ML-r2SCAN meta-GGA gives monoclinic Ba4Hf3TiB8O24 (space group Pm) a static ε_r of 12.4.